Surrogate-model predictions for real and hypothetical materials

| crystal | space group | method | splitting between the lowest and second-lowest conduction bands [eV] |
|---|---|---|---|
| RaAlCd2Sb5 (radium aluminum cadmium antimonide) | P2_1/m | ML-r2SCAN+rVV10 | 0.09 |